1. Ta2C on InAlP2(001): ML-r2SCAN with HSE06 band edges (remark: this method failed a lab check) electron barrier 0.94 eV